Learned estimates of DFT results for possibly hypothetical materials:

ML-hybrid DFT (HSE06) gives a Sr$_{2}$B$_{2}$O$_{5}$(011) slab (No. 14) (from the bulk band edges) an ionization energy of 6.01 eV.
ML-DFT (r2SCAN) gives ScSb deposited on AlN(000$\bar{1}$) an interface energy of 1.58 J/m².